Estimated by a model fitted to DFT

crystal & space group & case & method & result \\
\hline
zinc-blende GaP & - & Si substituting for Ga paired with In at a site normally held by Ga at nearest-neighbour distance & surrogate HSE06 & neutral binding energy 0.05 eV \\
monoclinic HfO2 & P21/c & substitutional Na on the Hf sublattice beside Al at a Hf site & surrogate HSE06 & binding energy (positive if they attract) (Al_Hf(-1) + Na_Hf(0) → Al_Hf–Na_Hf(-1)) 1.35 eV \\
HfZrO4 & Pc & Cd_Zr-Ge_Zr pair, an ordered alloy & estimated HSE06 & binding energy for all-neutral constituents 0.6 eV \\
hexagonal La2O3 & P-3m1 & W_La substitutional defect and Ge at a site normally held by La on neighbouring sites & estimated HSE06 & defect-pair binding energy for Ge_La(+1) + W_La(+1) → Ge_La–W_La(+2) 0.44 eV \\